Approximate values: calculated results with some random noise added.

The approximate r2SCAN+rVV10 result for the work of separation of Ca4As2O (001) covered by orthorhombic BaTiO3 (100) is 1.7 J/m^2.
The approximate r2SCAN functional places the binding energy ((Y_Hf–Cu_i)⁺² from Y_Hf⁻¹ + Cu_i⁺³, energy released on pairing) for the copper-yttrium pair (Cu_i–Y_Hf) in monoclinic hafnia at about 0.5 eV.
The table lists the approximate HSE06 metastable E_CBM - E(-2/-3) for a tungsten dopant on a hafnium site (W_Hf) in orthorhombic HfO2 (hafnia) (Pca2_1) as about 0.71 eV.
The short answer is that the approximate r2SCAN rigid work of separation for AlSb on amorphous SiO2 (remark: a learned potential made the glass) is about 0.1 J/m^2.
Entry for a tin dopant on a hafnium site (Sn_Hf) in monoclinic hafnia: approximate r2SCAN metastable E(-1/-2) - E_VBM = 3.43 eV.
For reference, the approximate r2SCAN+rVV10 with HSE06 band edges n-type barrier height for P63/mmc Ta2GaC(0001) on Pm-3m PbTiO3(100) (remark: this method failed a lab check: a barrier's change between two metals on one substrate) is about 0.52 eV.
The approximate r2SCAN prediction for the E_m in the (1 0 0) plane (upper bound) of boron interstitial migration in orthorhombic disilicon dinitride oxide (3+ charge state) is 1.67 eV.
According to approximate HSE06, the 3D migration barrier for migration of the Sb_Si–V_Si pair in 3C-silicon carbide (neutral charge state, unpaired electrons: 1) equals 5.14 eV.
Estimated segregation energy from bulk Si for aluminum occupying Ge or Si lattice sites at the interface of germanium on (110)-oriented silicon (1.59·10¹⁴ at./cm²) (approximate r2SCAN): -0.57 eV.
Our approximate r2SCAN+rVV10 with HSE06 band edges estimate of the valence band offset E_v(BP) − E_v(Cu3NbSe4) for the BP (110)/Cu3NbSe4 (110) heterojunction is about 0.22 eV.
Here the valence band offset E_v(CaPtO3) − E_v(CuBS2) for the CaPtO3 (010)/CuBS2 (110) heterojunction is given by approximate r2SCAN+rVV10 with HSE06 band edges as -0.6 eV.
Estimated change in electron barrier height (ΔΦ_B,n) for C in a void of the film (site 2, with 3 Ti, 1 Ge and 4 Si as neighbours) at a contact of amorphous Ti0.50(Si,Ge)0.50 on Si0.5Ge0.5, sample 16 (approximate HSE06 + spin-orbit coupling): about 0.10 eV.
According to approximate r2SCAN, the binding energy ((Ag_Zn–Al_Zn)⁺¹ from Ag_Zn⁰ + Al_Zn⁺¹, energy released on pairing) for Ag on Zn's site next to Al on Zn's site in wurtzite ZnO (P63mc) equals 0.07 eV.
The approximate r2SCAN value of the Q (diffusion) for Ru migration by the vacancy mechanism in Ni (Fm-3m, fcc, on Ni's site, paired with a vacancy of Ni) is about 2.6 eV.
